Estimates for ideal, clean interfaces

Task: estimate the estimated r2SCAN+rVV10 result for the α-Pa(101)/tetragonal Cu2ZnGeS4(103) interface (remark: this method failed a lab check: work of separation).
Answer: work of interfacial separation 3.61 J m⁻²

Task: estimate the estimated r2SCAN+rVV10 result for P63/mmc Zn(10-10) on Fd-3m LaNi2(110).
Answer: work of interfacial separation 2.65 J m⁻²